{"formula": "NbTaW₃", "sg": "#8", "xc": "ML-r2SCAN", "reflectance at 550 nm [%]": 56}
{"formula": "Nd₄InSi", "sg": "#121", "xc": "ML-r2SCAN", "reflectance at 550 nm [%]": 53}
{"formula": "La₃RuZn₂", "sg": "#65", "xc": "ML-r2SCAN", "reflectance at 550 nm [%]": 59}
{"formula": "Ni₈IrS₈", "sg": "#225", "xc": "ML-r2SCAN", "reflectance at 550 nm [%]": 55}
{"formula": "Ti₆PdIr", "sg": "#65", "xc": "ML-r2SCAN", "reflectance at 550 nm [%]": 58}
{"formula": "Ba₃Cu₈Ni₂Sb₄As₄", "sg": "#38", "xc": "ML-r2SCAN", "reflectance at 550 nm [%]": 40}
{"formula": "Hf2AuPt5", "sg": "Pbam", "xc": "ML-r2SCAN", "reflectance at 550 nm [%]": 56}
{"formula": "Zn₃Ba", "sg": "#47", "xc": "ML-r2SCAN", "reflectance at 550 nm [%]": 53}
{"formula": "BaAuAlSn2", "sg": "I4mm", "xc": "ML-r2SCAN", "reflectance at 550 nm [%]": 54}
{"formula": "YCu₉Sn₂", "sg": "#127", "xc": "ML-r2SCAN", "reflectance at 550 nm [%]": 63}
{"formula": "Sr₃Ce₂Sn₉", "sg": "#71", "xc": "ML-r2SCAN", "reflectance at 550 nm [%]": 54}
{"formula": "YPd₃Sn", "sg": "#74", "xc": "ML-r2SCAN", "reflectance at 550 nm [%]": 53}